{"compound": "amorphous Ni75Sr15B6P4 oxide", "method": "ML-r2SCAN+rVV10", "remark": "a learned potential made the glass", "formation energy [eV/atom]": -1.9}
{"compound": "interface between Cd(0001) and quartz-structured GeO2(0001)", "method": "ML-r2SCAN+rVV10", "remark": "this method failed a lab check", "work of separation [J/m²]": 0.3}